# Approximate values from a learned model (not first-principles results)

YNi2 (110) (Fd-3m)/MgF2 (101) (P42/mnm) stack, fit 2 by ML-r2SCAN+rVV10 → shortest distance across the interface 2.2 Å
HfN (100) (Fm-3m)/Tl (0001) (P63/mmc) stack, fit 4 by ML-r2SCAN+rVV10 → shortest distance across the interface 3.0 Å
LiPd (0001) (P-6m2)/Ca3BiN (110) (Pm-3m) stack, fit 3 by ML-r2SCAN+rVV10 → shortest distance across the interface 2.5 Å
InP (110) (F-43m)/Mg2NF (001) (I41/amd) stack by ML-r2SCAN+rVV10 → shortest distance across the interface 2.2 Å
Fm-3m Na2O(111) on P-4m2 CdZnTe2(100) [zincblende (110)] by ML-r2SCAN+rVV10 → shortest distance across the interface 2.7 Å
AlGaAs2 (100) (P-4m2) [zincblende (110)]/Sb2AsS2 (20-1) (C2/m) stack by ML-r2SCAN+rVV10 → shortest distance across the interface 2.7 Å
SiC (100) (F-43m)/Cu2ZnGeS4 (001) (I-42m) stack by ML-r2SCAN+rVV10 → shortest distance across the interface 1.9 Å
HfN (100) (Fm-3m)/CuAlO2 (11-20) (P63/mmc) stack by ML-r2SCAN+rVV10 → shortest distance across the interface 2.0 Å
AgAlTe2 (110) (I-42d)/YNiSb (110) (F-43m) stack by ML-r2SCAN+rVV10 → shortest distance across the interface 2.5 Å
CsHgF3 (100) (Pm-3m)/W (110) (Im-3m) stack by ML-r2SCAN+rVV10 → shortest distance across the interface 2.0 Å
RbF (100) (Fm-3m)/Ni3Ge (100) (Pm-3m) stack by ML-r2SCAN+rVV10 → shortest distance across the interface 2.1 Å
Pmn21 WTe2(001) on P-6m2 WN(0001) by ML-r2SCAN+rVV10 → shortest distance across the interface 2.6 Å
Pnma Pt2Ge3(100) on P4/mmm CuAu(110) by ML-r2SCAN+rVV10 → shortest distance across the interface 2.4 Å
Hf2Ge (211) (I4/mcm)/Ba2ZrO4 (001) (I4/mmm) stack by ML-r2SCAN+rVV10 → shortest distance across the interface 2.0 Å
P63/mmc Ru(0001) on F-43m BP(111)B by ML-r2SCAN+rVV10 → shortest distance across the interface 2.1 Å
Fm-3m PbTe(110) on F-43m SiGe(110) by ML-r2SCAN+rVV10 → shortest distance across the interface 2.6 Å
P-3m1 HfTe2(0001) on F-43m GaAs(111)A, fit 2 by ML-r2SCAN+rVV10 → shortest distance across the interface 3.0 Å
Pd3Sn (100) (Pm-3m)/ScAl3N4 (010) (Cm) [wurtzite (11-20)] stack by ML-r2SCAN+rVV10 → shortest distance across the interface 2.1 Å
LaTe (100) (Fm-3m)/CsAuCl3 (112) (I4/mmm) stack by ML-r2SCAN+rVV10 → shortest distance across the interface 2.6 Å
AgCuS (110) (Cmcm)/KTaO3 (110) (Pm-3m) stack, fit 2 by ML-r2SCAN+rVV10 → shortest distance across the interface 2.0 Å
Fd-3m YRh2(110) on P-4m2 Ga2AsP(112) [zincblende (110)] by ML-r2SCAN+rVV10 → shortest distance across the interface 2.3 Å
In (101) (I4/mmm)/AlAs (110) (F-43m) stack by ML-r2SCAN+rVV10 → shortest distance across the interface 2.7 Å
Ba3GeO (010) (Pnma)/MgSe2 (100) (Pa-3) stack by ML-r2SCAN+rVV10 → shortest distance across the interface 2.1 Å
I4/mcm Ba3TiS5(001) on Pnma LaYO3(100) by ML-r2SCAN+rVV10 → shortest distance across the interface 2.4 Å